Calculated results with some random noise added

wurtzite ZnO (P63mc), Cl on O's site next to a vacancy of Zn
functional: approximate HSE06
binding energy (energy released on pairing) for Fermi energy at mid-gap: 2.06 eV

θ-alumina (C2/m), N–N defect pair (NO–NO)
functional: approximate HSE06
binding energy (energy released on pairing) for N_O^{-1} + N_O^{-1} ⇌ (N_O-N_O)^{-2}: -0.49 eV

monoclinic ZrO2 (P21/c), F on O's site next to Hf on Zr's site
functional: approximate HSE06
binding energy (energy released on pairing) for Fermi energy at mid-gap: 0.12 eV

zinc-blende SiGe, vacancy–B defect pair (VGe–BGe), an ordered alloy
functional: approximate HSE06
remark: B_Ge–v_Ge(-2) can rearrange into a lower defect; v_Ge(-1) can rearrange into a lower defect
binding energy (energy released on pairing) for B_Ge^{-1} + Vac_Ge^{-1} ⇌ (B_Ge-Vac_Ge)^{-2}: 0.2 eV

o-hafnium oxide (Pca2_1), Y–Al defect pair (YHf–AlHf)
functional: approximate HSE06
binding energy (energy released on pairing) for Fermi energy at mid-gap: -0.42 eV

wurtzite gallium nitride (P6_3mc), P–As defect pair (PN–AsN)
functional: approximate HSE06
binding energy (energy released on pairing) for neutral defects: 0.17 eV

C (Fd-3m), Mg on C's site next to Sn on C's site
functional: approximate HSE06
binding energy (energy released on pairing) for Mg_C^{-2} + Sn_C^{0} ⇌ (Mg_C-Sn_C)^{-2}: 0.68 eV

4H-SiC (P63mc), Sc on Si's site next to Si on C's site
functional: approximate HSE06
remark: Sc_Si–Si_C(+4) may not be converged
binding energy (energy released on pairing) for Sc_Si^{0} + Si_C^{+1} + 3 h⁺ ⇌ (Sc_Si-Si_C)^{+4}: 3.76 eV

zinc-blende gallium arsenide, Mg–Ga defect pair (MgGa–GaAs)
functional: approximate HSE06
binding energy (energy released on pairing) for Fermi energy at the valence band edge: 0.41 eV

HfZrO4 (HZO) (Pc), Ti–Al defect pair (TiHf–AlZr), an ordered alloy
functional: approximate HSE06
binding energy (energy released on pairing) for Al_Zr^{0} + Ti_Hf^{0} ⇌ (Al_Zr-Ti_Hf)^{0}: 0.48 eV

InGaZnO4 (IGZO) (P2/m), vacancy–Mg defect pair (VIn–MgZn), an ordered alloy
functional: approximate HSE06
remark: Mg_Zn–v_In(-2) can rearrange into a lower defect; Mg_Zn–v_In can rearrange into a lower defect
binding energy (energy released on pairing) for Fermi energy at mid-gap: -0.04 eV

cubic Y2O3 (Ia-3), Ge on Y's site next to Si on Y's site
functional: approximate HSE06
remark: the host may rearrange around Ge_Y–Si_Y(+4)
binding energy (energy released on pairing) for Ge_Y^{+1} + Si_Y^{+2} + h⁺ ⇌ (Ge_Y-Si_Y)^{+4}: 0.68 eV

α-germanium, Ga–C defect pair (GaGe–CGe)
functional: approximate HSE06
binding energy (energy released on pairing) for C_Ge^{0} + Ga_Ge^{-1} ⇌ (C_Ge-Ga_Ge)^{-1}: 0.83 eV

low quartz (silica), Cu–C defect pair (Cu_i–C_O)
functional: approximate HSE06
binding energy (energy released on pairing) for Fermi energy at mid-gap: 1.54 eV

rock-salt magnesium oxide, Ti–N defect pair (TiMg–NO)
functional: approximate HSE06
binding energy (energy released on pairing) for neutral defects: 3.85 eV

bixbyite indium oxide (Ia-3), Ti–Hf defect pair (TiIn–HfIn)
functional: approximate HSE06
binding energy (energy released on pairing) for Hf_In^{+1} + Ti_In^{+1} ⇌ (Hf_In-Ti_In)^{+2}: -0.75 eV

β-gallium oxide (C2/m), C–Be defect pair (CO–BeGa)
functional: approximate HSE06
remark: the host may rearrange around C_O(+2)
binding energy (energy released on pairing) for Be_Ga^{-1} + C_O^{+2} ⇌ (Be_Ga-C_O)^{+1}: 1.25 eV

BN (boron nitride) (F-43m), H–vacancy defect pair (H_i–Vac_B)
functional: approximate HSE06
binding energy (energy released on pairing) for Vac_B^{-1} + H_i^{+1} ⇌ (Vac_B-H_i)^{0}: 6.13 eV

CaF2 (calcium fluoride) (Fm-3m), H–Na defect pair (H_i–Na_Ca)
functional: approximate HSE06
binding energy (energy released on pairing) for Na_Ca^{-1} + H_i^{+1} ⇌ (Na_Ca-H_i)^{0}: 1.27 eV

rutile SnO2 (P42/mnm), N on O's site next to a vacancy of O
functional: approximate HSE06
binding energy (energy released on pairing) for N_O^{0} + Vac_O^{+1} ⇌ (N_O-Vac_O)^{+1}: 1.1 eV

2H-MoS2 (P63/mmc), C on S's site next to interstitial H
functional: approximate HSE06
binding energy (energy released on pairing) for C_S^{-1} + H_i^{0} ⇌ (C_S-H_i)^{-1}: 3.48 eV

wurtzite aluminum nitride (P6_3mc), N–Ge defect pair (N_i–Ge_Al)
functional: approximate HSE06
binding energy (energy released on pairing) for Ge_Al^{+1} + N_i^{-1} ⇌ (Ge_Al-N_i)^{0}: 0.63 eV

beta-silicon nitride, P–C defect pair (PSi–CSi)
functional: approximate HSE06
binding energy (energy released on pairing) for neutral defects: 2.04 eV

2H-tungsten diselenide (P6_3/mmc), N–Mo defect pair (NSe–MoW)
functional: approximate HSE06
binding energy (energy released on pairing) for Mo_W^{0} + N_Se^{0} ⇌ (Mo_W-N_Se)^{0}: -0.5 eV

hexagonal lanthanum oxide (P-3m1), Y–Sr defect pair (YLa–SrLa)
functional: approximate HSE06
binding energy (energy released on pairing) for Sr_La^{-1} + Y_La^{0} ⇌ (Sr_La-Y_La)^{-1}: 0.04 eV

cubic scandium oxide, Si–Mg defect pair (SiSc–MgSc)
functional: approximate HSE06
binding energy (energy released on pairing) for Mg_Sc^{-1} + Si_Sc^{-1} ⇌ (Mg_Sc-Si_Sc)^{-2}: -0.16 eV